According to ML-r2SCAN, melt-quenched amorphous SiAlON (33.6 at.% Si, 3.7 at.% Al, 42.6 at.% O and 20.1 at.% N) (remark: a learned potential made the glass) has an energy of formation of -2.2 eV/atom.

At the ML-r2SCAN+rVV10 level, AgMg(110) on TiO2(110) (rutile structure) (remark: this method failed a lab check) shows a W<sub>sep</sub> of 1.7 J/m².